Surrogate-model predictions

Fd-3m LaRu2(110) on R-3m B6O(01-12) by ML-predicted r2SCAN+rVV10 (remark: this method failed a lab check: work of separation) => work of separation 3.56 J/m²
Cu (110) [Fm3̄m] on a CdTe (110) [F4̄3m] substrate by ML-predicted r2SCAN+rVV10 (remark: this method failed a lab check: work of separation) => work of separation 1.24 J/m²
I4/mcm Ir3Si(110) on P-4m2 AlGaAs2(100) [zincblende (110)] by ML-predicted r2SCAN+rVV10 (remark: this method failed a lab check: work of separation) => work of separation 3.7 J/m²
Co₂MnGa (110) [Fm3̄m] on a ThRh₃ (110) [Pm3̄m] substrate by ML-predicted r2SCAN+rVV10 => work of separation 4.48 J/m²